| crystal | symmetry | method | electrical resistivity times electron MFP [×10⁻¹⁶ Ω m²] |
|---|---|---|---|
| Rh5CuAl4 | P4/mmm | ML-DFT-r2SCAN | 17.0 |
| intermetallic Ca5CdPb3 | P6_3/mcm | ML-DFT-r2SCAN | 28.2 |
| LaAuSb3 | I-4m2 | ML-DFT-r2SCAN | 21.0 |
| intermetallic In3Mg3Pd2Ag | P-62m | ML-DFT-r2SCAN | 14.9 |